# Properties predicted by machine learning for real and hypothetical materials (not first-principles results)

crystal	space group	functional	ε_2 at 633 nm
tetragonal Ba₂Sc₅Te₂S₁₀	No. 107	ML-r2SCAN+rVV10	2.7
monoclinic Mg₈Al₃GaIr₈	No. 3	ML-DFT (r2SCAN)	18.7
orthorhombic Li₂NiZr₃	No. 69	ML-DFT (r2SCAN)	20.5
MgZr2Ti3Sb8	P-4m2	ML-r2SCAN+rVV10	21.1
Mn2Cr5Co11Ir2	Cmme	ML-DFT (r2SCAN)	32.7
monoclinic Ca₄FeRh₂	No. 12	ML-DFT (r2SCAN)	15.0
hexagonal ZrTiAsS	No. 186	ML-DFT (r2SCAN)	15.1
Ba9Zr2PS8	P-6	ML-r2SCAN+rVV10	2.3
tetragonal AlKMg	No. 107	ML-DFT (r2SCAN)	13.2
trigonal Y₂ScAs₃	No. 164	ML-DFT (r2SCAN)	12.0
monoclinic ScAuAs₅	No. 8	ML-DFT (r2SCAN)	20.5
rhombohedral In₃Ga₄Cu₆Sn₂	No. 166	ML-DFT (r2SCAN)	26.0
SrRh2C2	Fddd	ML-DFT (r2SCAN)	15.0
cubic AuNiP	No. 216	ML-DFT (r2SCAN)	10.1
cubic MgRh₂Ga	No. 225	ML-DFT (r2SCAN)	16.8
hexagonal YHg₃	No. 194	ML-DFT (r2SCAN)	14.1
tetragonal CaAu₄As₃	No. 123	ML-DFT (r2SCAN)	17.8
rhombohedral TbScAgSn	No. 160	ML-DFT (r2SCAN)	17.9
rhombohedral La₃Rh₈Ga	No. 160	ML-DFT (r2SCAN)	25.9
hexagonal Ca₆NiTa₂	No. 189	ML-DFT (r2SCAN)	13.4
CaNb3Al2	Cmcm	ML-DFT (r2SCAN)	20.9
trigonal Zr₆Co₄Sn₃Sb₃Ru₂	No. 157	ML-DFT (r2SCAN)	20.6
monoclinic FePd₆Cu₂	No. 12	ML-DFT (r2SCAN)	23.1
orthorhombic YNiSi₂	No. 63	ML-DFT (r2SCAN)	16.7
BaGa3Al2	C2/m	ML-DFT (r2SCAN)	30.8
tetragonal Co₂Sc₃Ga₂N₃	No. 139	ML-DFT (r2SCAN)	11.0
SrPdPt2Ga4	R-3m	ML-DFT (r2SCAN)	13.3
rhombohedral LaMg₂Zn₂Ga₂	No. 166	ML-DFT (r2SCAN)	26.8
orthorhombic Ba₂₁Tl₇Zn₃Hg₈	No. 63	ML-r2SCAN+rVV10	12.7
LaSc2Tl2Bi8Se3	P-1	ML-r2SCAN+rVV10	22.3
Ni2GaSn	P21	ML-DFT (r2SCAN)	23.3
monoclinic CaTi₂NbN₄	No. 10	ML-DFT (r2SCAN)	4.7